Surrogate-model predictions

CaCrO4(100) with a Rh(110) overlayer | ML-predicted r2SCAN+rVV10 (remark: this method failed a lab check: work of separation) | work of separation: 1.28 J/m²
film of Fe(110) on rhenium trioxide-type ReO3(110) | ML-predicted r2SCAN+rVV10 (remark: this method has passed no lab check, and failed one on pairs that react) | work of separation: 1.5 J/m²
BaMg2Bi2(0001) with a Bi2Te3(0001) overlayer | ML-predicted r2SCAN+rVV10 | work of separation: 0.36 J/m²
Fm-3m BaTe(100) on F-43m ZnS(110) | ML-predicted r2SCAN+rVV10 | work of separation: 0.37 J/m²
Cu15Si4(100) with a W5Si3(100) overlayer | ML-predicted r2SCAN+rVV10 | work of separation: 3.35 J/m²
NdCd(111) with a LuRh2(111) overlayer | ML-predicted r2SCAN+rVV10 | work of separation: 3.98 J/m²
hexagonal CdSe(10-10) with a CaO(100) overlayer | ML-predicted r2SCAN+rVV10 | work of separation: 0.56 J/m²
Mg2Si(110) with a rhombohedral LaAlO3(11-20) overlayer | ML-predicted r2SCAN+rVV10 | work of separation: 1.69 J/m²